Approximate values from a learned model for possibly hypothetical materials

[ML-r2SCAN+rVV10 with HSE06 band edges] silver iodide (111)B/zirconium silicate (100) interface: band offset VBM(AgI) − VBM(ZrSiO4) = 3.21 eV
[ML-r2SCAN+rVV10 with HSE06 band edges] Ba5Sb4 (100)/disilicon dinitride oxide (110) interface: band offset VBM(Ba5Sb4) − VBM(Si2N2O) = 2.89 eV
[ML-r2SCAN+rVV10 with HSE06 band edges] triclinic HZO (101) [baddeleyite (-101)]/strontium dialuminate (100) interface: band offset VBM(HfZrO4) − VBM(SrAl4O7) = 0.13 eV
[ML-r2SCAN+rVV10 with HSE06 band edges] iron diarsenide (010)/copper indium diselenide (110) interface: band offset VBM(FeAs2) − VBM(CuInSe2) = -0.28 eV
[ML-r2SCAN+rVV10 with HSE06 band edges] I41/amd TiO2(101) on Fm-3m LiI(100), fit 2: band offset VBM(TiO2) − VBM(LiI) = -2.56 eV
[ML-r2SCAN+rVV10 with HSE06 band edges] MgAl2Se4 (0001)/RbTbSe2 (10-14) interface (remark: 4f levels left out): band offset VBM(MgAl2Se4) − VBM(RbTbSe2) = -0.47 eV
[ML-r2SCAN+rVV10 with HSE06 band edges] P-421m BaS3(100) on P3221 SiO2(01-11): band offset VBM(BaS3) − VBM(SiO2) = 3.56 eV
[ML-r2SCAN+rVV10 with HSE06 band edges] copper selenophosphate (010)/strontium zinc oxide (001) interface, fit 3: band offset VBM(Cu3PSe4) − VBM(SrZnO2) = 2.08 eV
[ML-r2SCAN+rVV10 with HSE06 band edges] sodium sulfide (111)/Ge2ON2 (010) interface, fit 2: band offset VBM(Na2S) − VBM(Ge2ON2) = 0.46 eV
[ML-r2SCAN+rVV10 with HSE06 band edges] germanium disulfide (001)/lithium oxide (111) interface: band offset VBM(GeS2) − VBM(Li2O) = -1.77 eV
[ML-r2SCAN+rVV10 with HSE06 band edges] scandium tantalate (110)/zinc phosphide (001) interface: band offset VBM(ScTaO4) − VBM(Zn3P2) = -4.45 eV
[ML-r2SCAN+rVV10 with HSE06 band edges] beryllium sulfide (110)/zirconium triselenide (001) interface: band offset VBM(BeS) − VBM(ZrSe3) = -1.12 eV
[ML-r2SCAN+rVV10 with HSE06 band edges] zirconium diselenide (0001)/TlSbSe2 (10-11) [R-3m] interface: band offset VBM(ZrSe2) − VBM(TlSbSe2) = -0.73 eV
[ML-r2SCAN+rVV10 with HSE06 band edges] lithium antimonide (110)/gadolinium titanate (110) interface (remark: 4f levels left out): band offset VBM(Li3Sb) − VBM(Gd2Ti2O7) = 3.97 eV
[ML-r2SCAN+rVV10 with HSE06 band edges] P63/mmc InGaO3(0001) on I-42d ZnCN2(110): band offset VBM(InGaO3) − VBM(ZnCN2) = -1.32 eV
[ML-r2SCAN+rVV10 with HSE06 band edges] zinc telluride (110)/scandium niobate (010) interface: band offset VBM(ZnTe) − VBM(ScNbO4) = 3.08 eV
[ML-r2SCAN+rVV10 with HSE06 band edges] tellurium trioxide (0001)/Ba2ZnN2 (101) interface: band offset VBM(TeO3) − VBM(Ba2ZnN2) = -2.70 eV
[ML-r2SCAN+rVV10 with HSE06 band edges] K2PtS2 (001)/rubidium azide (112) interface: band offset VBM(K2PtS2) − VBM(RbN3) = 1.85 eV
[ML-r2SCAN+rVV10 with HSE06 band edges] Pnma SrH2(001) on Ima2 Ba2Ga2O5(010): band offset VBM(SrH2) − VBM(Ba2Ga2O5) = 0.37 eV
[ML-r2SCAN+rVV10 with HSE06 band edges] Fd-3m Ge(111) on Fm-3m SrS(100): band offset VBM(Ge) − VBM(SrS) = 2.40 eV
[ML-r2SCAN+rVV10 with HSE06 band edges] indium nitride (11-20)/sodium yttrium sulfide (10-14) interface: band offset VBM(InN) − VBM(NaYS2) = 0.42 eV
[ML-r2SCAN+rVV10 with HSE06 band edges] gallium arsenide (111)B/gallium arsenide (110) interface: band offset VBM(film) − VBM(substrate) = 0.05 eV
[ML-r2SCAN+rVV10 with HSE06 band edges] strontium chloride (111)/thorium diselenide (101) interface: band offset VBM(SrCl2) − VBM(ThSe2) = -2.71 eV
[ML-r2SCAN+rVV10 with HSE06 band edges] potassium antimonide (0001)/CaPtO3 (110) interface: band offset VBM(K3Sb) − VBM(CaPtO3) = 0.57 eV